Calculated results with some random noise added

Within approximate HSE06, S on O's site next to Ti on Hf's site in monoclinic HfO2 (P21/c) is found to have an association energy for (S_O–Ti_Hf)•• from S_O•• + Ti_Hf× (positive = bound) of 0.8 eV.